- amorphous Sr2Tm2O5 on GaN: ML-r2SCAN with hybrid band edges (remark: a learned potential made the glass; this method failed a lab check; 4f levels left out) electron barrier height 1.4 eV
- AlNbO3 (space group P21), (001) surface: ML-r2SCAN meta-GGA ionisation energy 5.4 eV
- K3IrO6 (space group P21/c): ML-r2SCAN meta-GGA bulk modulus 42 GPa
- ScAu/GaN (0001) metal-semiconductor junction: ML-r2SCAN meta-GGA interface energy E_int 0.3 J m-2
- amorphous Zr65Sc25Al10 oxide: ML-r2SCAN+rVV10 (remark: a learned potential made the glass) energy of formation from the elements -3.7 eV/atom
- CaCdCu2Pt4O12 (space group Cmmm): ML-r2SCAN+U shear modulus 67 GPa
- NiO4Rb5 (space group No. 61): ML-r2SCAN meta-GGA ΔEf -1.2 eV/atom
- film of Cu (100) on MgV2O6 (001): ML-r2SCAN+rVV10 with HSE06 band edges (remark: this method failed a lab check) n-SBH 0.6 eV
- CrO12P3Sb2 (space group No. 82): ML-DD-r2SCANH with spin-orbit coupling estimated E_gap 4.7 eV
- BaLa2MgS5 (space group No. 140), (101) surface plane, from the bulk band edges: ML-HSE06 hybrid DFT ionisation energy 5.9 eV
- ScAg/O-terminated diamond (111) metal-semiconductor junction: ML-r2SCAN with HSE06 band edges (remark: this method failed a lab check) n-SBH 3.9 eV
- CuNd3O (space group No. 63), (130) surface plane: an ML model of the study of adsorption in HSE06 (starting from r2SCAN's structures) hybrid-DFT (HSE06) adsorption energy for *H -1.0 eV
- film of Os (0001) on Zr-terminated CaZrO3 (010): ML-r2SCAN+rVV10 with HSE06 band edges n-SBH 2.5 eV
- NaI (100)/MgPSe3 (0001) stack: ML-r2SCAN+rVV10 with HSE06 band edges valence band offset (film relative to the substrate) 0.5 eV
- melt-quenched amorphous 91HfO2-9ZrO2 (mol%): ML-r2SCAN+rVV10 (remark: a learned potential made the glass) energy of formation from the elements -3.7 eV/atom
- crystalline Zr3WC4 on top of a-ZrO2: ML-r2SCAN meta-GGA (remark: a learned potential made the glass) unrelaxed work of separation 2.0 J m-2
- RbYS2 (11-20)/Si (111) stack, lattice match 3: ML-r2SCAN+rVV10 with HSE06 band edges valence band offset (film relative to the substrate) -2.2 eV
- Hf2ZrScSiSe9 (space group P-31m): ML-r2SCAN meta-GGA estimated E_gap 0.0 eV
- diopside-type CaGe2MgO6, tin on the oxygen site (SnO): ML-HSE06 hybrid DFT (remark: further charges may be stable) (0/−) thermodynamic transition level above the valence band edge 3.9 eV
- SnO monolayer in contact with Sn (101): ML-r2SCAN+rVV10 with HSE06 band edges (remark: this method failed a lab check) n-SBH 1.8 eV
- amorphous SiO2/HfO2 with an oxide layer of 50% Pr and 50% Tl: ML-r2SCAN meta-GGA (remark: a learned potential made the glass; this method failed a lab check; the HfO2 is largely crystalline) Vt shift -0.89 V
- Br2CdH2S (space group No. 36): ML-r2SCAN+rVV10 effective mass (holes) 2.4 m₀
- melt-quenched amorphous 65PbO-35SnO2 (mol%): ML-r2SCAN+rVV10 (remark: a learned potential made the glass) mass per unit volume 7.6 g cm⁻³
- In7AlSb8 (space group F-43m): ML-r2SCAN+rVV10 effective mass (holes) 0.3 m₀
- largely disordered CuHf on top of a-Al2O3, with 2 interfacial O atoms per nm²: ML-r2SCAN meta-GGA (remark: a learned potential made the glass; this method failed a lab check) Φm,eff 3.7 eV
- LaGa0.75Lu0.25O3/Sr0.5Pb0.5Zr0.5Sn0.5O3 heterojunction (substrate: KTaO3(001)): an ML model of a dielectric-dependent hybrid+SOC (remark: this method failed a lab check) conduction band offset (second layer relative to the first layer) -1.5 eV
- ScB2/GaN (10-10) metal-semiconductor junction: ML-r2SCAN meta-GGA interface energy E_int 1.1 J m-2
- Ca2GeIn2Sr (space group No. 63), (021) surface plane: ML-r2SCAN meta-GGA workfunction 2.9 eV
- In0.625Ga0.375As0.9375P0.0625/In0.0625Ga0.9375As0.3125Sb0.6875 on InP(001): ML-HSE06+SOC (remark: this method failed a lab check) conduction band offset (second layer relative to the first layer) 0.6 eV
- SiO2/HfO2 (amorphous, oxide dipole layer with B/Ta = 50/50): ML-r2SCAN meta-GGA (remark: a learned potential made the glass; this method failed a lab check; the HfO2 is largely crystalline) Vt shift -0.22 V
- Se5Zr3 (space group No. 137): ML-r2SCAN+rVV10 bulk modulus 67 GPa
- CrHfO6Pt (space group No. 102): ML-HSE06 hybrid DFT ε_inf 7.7